These calculated values have been blurred a little, so none is exact

approximate DFT (r2SCAN) run on zinc-blende ZnS, V_S-mediated N_S diffusion, charge state -1 (remark: The lowest form's or the saddle's largest moves, in the smaller cell and then in HSE06, add up to over 0.8 Å, so HSE06's value is less sure) finished: energy barrier for three-dimensional migration = 3.15 eV